Learned estimates of DFT results

amorphous La49Zr28Sr23 oxide by ML-r2SCAN+rVV10 (remark: a learned potential made the glass) => material density 5.59 g/cm3
amorphous Fe0.83S0.11In0.06 by ML-r2SCAN+rVV10 (remark: a learned potential made the glass) => material density 7.29 g/cm3
amorphous Fe76B15Ta9 by ML-r²SCAN (remark: a learned potential made the glass) => material density 8.77 g/cm3
amorphous aluminum hafnium niobium oxide (Hf/(Al+Hf+Nb) = 0.3, Nb/(Al+Hf+Nb) = 0.18) by ML-r2SCAN+rVV10 (remark: a learned potential made the glass) => material density 5.70 g/cm3
amorphous Si20As4Se72Ti4 by ML-r2SCAN+rVV10 (remark: a learned potential made the glass) => material density 3.68 g/cm3
amorphous silicon aluminum boron oxynitride (Al/(Si+Al+B) = 0.17, B/(Si+Al+B) = 0.11, N/(N+O) = 0.15) by ML-r2SCAN+rVV10 (remark: a learned potential made the glass) => material density 2.38 g/cm3
amorphous Mo0.62Co0.38 by ML-r²SCAN (remark: a learned potential made the glass) => material density 9.85 g/cm3
amorphous S0.46Te0.43Ge0.11 by ML-r2SCAN+rVV10 (remark: a learned potential made the glass) => material density 4.17 g/cm3
amorphous Sn0.47Al0.39Ge0.14O1.8 by ML-r2SCAN+rVV10 (remark: a learned potential made the glass) => material density 5.26 g/cm3
amorphous Hf0.43Al0.32Si0.25O1.84 by ML-r2SCAN+rVV10 (remark: a learned potential made the glass) => material density 5.86 g/cm3
amorphous Al0.65Pb0.35O1.33 by ML-r2SCAN+rVV10 (remark: a learned potential made the glass) => material density 5.40 g/cm3
amorphous In72Ga14W14 oxide by ML-r2SCAN+rVV10 (remark: a learned potential made the glass) => material density 6.77 g/cm3
amorphous La0.95Bi0.05Ox by ML-r2SCAN+rVV10 (remark: a learned potential made the glass) => material density 6.34 g/cm3
amorphous Bi0.47S0.29Ge0.18As0.06 by ML-r2SCAN+rVV10 (remark: a learned potential made the glass) => material density 6.01 g/cm3
amorphous Ta0.49La0.28Hf0.23O2.1 by ML-r2SCAN+rVV10 (remark: a learned potential made the glass) => material density 7.81 g/cm3
amorphous Mg71Zr29 oxide by ML-r2SCAN+rVV10 (remark: a learned potential made the glass) => material density 3.93 g/cm3
amorphous Fe0.67B0.28Al0.05 by ML-r²SCAN (remark: a learned potential made the glass) => material density 6.91 g/cm3
amorphous In0.52W0.24Sn0.17Si0.07O1.98 by ML-r2SCAN+rVV10 (remark: a learned potential made the glass) => material density 6.53 g/cm3
amorphous Si0.95Y0.05O1.98 by ML-r2SCAN+rVV10 (remark: a learned potential made the glass) => material density 2.35 g/cm3
amorphous Fe0.63Hf0.25Cr0.12 by ML-r²SCAN (remark: a learned potential made the glass) => material density 10.01 g/cm3
amorphous Al38B36Mo26 by ML-r²SCAN (remark: a learned potential made the glass) => material density 5.42 g/cm3
amorphous zirconium tungsten lanthanum hafnium oxynitride (W/(Zr+W+La+Hf) = 0.36, La/(Zr+W+La+Hf) = 0.17, Hf/(Zr+W+La+Hf) = 0.11, N/(N+O) = 0.23) by ML-r2SCAN+rVV10 (remark: a learned potential made the glass) => material density 6.73 g/cm3
amorphous hafnium scandium lanthanum oxynitride (Sc/(Hf+Sc+La) = 0.3, La/(Hf+Sc+La) = 0.23, N/(N+O) = 0.08) by ML-r2SCAN+rVV10 (remark: a learned potential made the glass) => material density 7.21 g/cm3
amorphous silicon lanthanum tantalum oxynitride (La/(Si+La+Ta) = 0.31, Ta/(Si+La+Ta) = 0.19, N/(N+O) = 0.06) by ML-r2SCAN+rVV10 (remark: a learned potential made the glass) => material density 4.97 g/cm3